Task: estimate the ML-r²SCAN result for Sc7 Ti1(10-14) surface (R-3m).
Answer: surface energy 1.31 J/m2

Task: estimate the ML-r²SCAN result for barium antimonate (R-3).
Answer: mean lattice thermal conductivity with one isotope of each element at 300 K by the Boltzmann equation in r2SCAN 7.8 W/(m K)

Task: estimate the ML-r²SCAN result for Al2 V1(110) surface (Fm-3m).
Answer: work function 4.26 eV

Q: What does ML-r²SCAN give for ordered Ti2.5Zr0.5Rh (Pm)?
A: The plasma frequency is 2.52 eV.

Q: What does ML-r²SCAN give for V5N2 (C2/c)?
A: The shear modulus is 121 GPa.

Task: estimate the ML-r²SCAN result for Pb2 Pt1 Zr5 (I4/mcm).
Answer: formation energy -0.53 eV/atom

Task: estimate the ML-r2SCAN+rVV10 result for non-crystalline LaBiWOx (La:Bi:W = 65:25:10) (remark: a learned potential made the glass).
Answer: density 6.87 g/cm³

Task: estimate the ML-r2SCAN, quasi-harmonic to first order result for Ni2 Os4 Sc3 (I41/amd).
Answer: mean linear thermal expansion at 300 K by r2SCAN 7.2 10⁻⁶/K

Task: estimate the ML-r²SCAN result for C2 Ga4 Ni1 Rh1 (Cc).
Answer: plasma frequency 3.48 eV

Task: estimate the ML-HSE result for Ca2InWO6 (I-4).
Answer: electronic permittivity 4.30

Q: What does ML-r2SCAN+rVV10 with HSE06 band edges give for a CaPtF6(01-12) (R-3)/Al2O3(01-12) (R-3c) junction, coincidence cell 2?
A: The valence offset (film less substrate) is -0.44 eV.

Task: estimate the ML-r²SCAN result for the (001) surface of Si10Mo15Au3 (Cm).
Answer: adsorption energy of H by r2SCAN -0.35 eV

Q: What does ML-r2SCAN+rVV10 with HSE06 band edges give for the 1L GaS/VN(100) interface (remark: this method failed a lab check)?
A: The electron barrier is 0.40 eV.

Q: What does ML-r2SCAN+rVV10 give for BiHg4O2Cl5 (P21/c)?
A: The predicted band gap is 2.40 eV.

Q: What does ML-r2SCAN+rVV10 give for RhN (F-43m)?
A: The bulk modulus is 231 GPa.

Task: estimate the ML-r²SCAN result for Ge2 La5 Sn1 (I4/mcm).
Answer: formation energy -0.83 eV/atom

Task: estimate the ML-HSE result for Ba1 Ge1 Mg3 N4 (Cm).
Answer: predicted band gap 2.63 eV

Task: estimate the ML-r²SCAN result for Ag2 Al1 La3 Mg3 (P-62m).
Answer: predicted band gap 0.00 eV

Q: What does ML-r²SCAN give for Ni3Co on a-ZrO2 (remark: a learned potential made the glass; this method failed a lab check)?
A: The effective work function is 4.38 eV.

Q: What does ML-r2SCAN+U give for Ba3 Mg4 O8 Pd1 (Cmcm)?
A: The hole mass is 3.5 m_e.

Q: What does ML-r²SCAN give for a dilute Ag dopant in strontium (Im-3m)?
A: The heat of solution from its element is 0.24 eV.

Q: What does ML-r²SCAN give for Ge3 Ir3 K2(001) surface (Pmma)?
A: The work function is 1.98 eV.

Task: estimate the ML-r2SCAN with hybrid band edges result for the interface between a-Si0.8Ta0.2S2.1 and InGaAs2 (remark: a learned potential made the glass; this method failed a lab check).
Answer: electron barrier 2.38 eV

Task: estimate the ML-r2SCAN+rVV10 result for In3 Nb2 Pb2 Te2 (Pm).
Answer: predicted band gap 0.00 eV